Machine-learning estimates, not calculations

* hafnon, HfSiO4, Sc_Hf substitutional defect immediately neighbouring Al on the Hf sublattice: estimated HSE06 binding energy (positive if they attract) (Al_Hf(0) + Sc_Hf(0) → Al_Hf–Sc_Hf(0)) 0.76 eV
* β-Si3N4 (P63/m), Zn-on-Si substitution adjacent to Si occupying one N site: ML-estimated HSE06 fixed-charge binding energy (q = -3) -0.72 eV
* silicon, extra, interstitial O atom beside Pd on the Si site: surrogate HSE06 binding energy of the complex formed via Pd_Si(0) + O_i(0) → Pd_Si–O_i(0) 0.57 eV
* wurtzite GaN, first-neighbour pair formed by substitutional In on the Ga site and one Ag atom in place of a host Ga atom: ML-predicted HSE06 binding energy (positive if they attract) (between neutral defects) 0.02 eV